# Surrogate-model predictions for possibly hypothetical materials (not simulated directly)

[ML-r2SCAN+rVV10] C5H5ClN2 in P21/c, #14: energy of cohesion = 4.77 eV atom⁻¹